Summary
CdO0.02Se0.98
ML-estimated linear thermal expansion coefficient: 7.5 10⁻⁶/K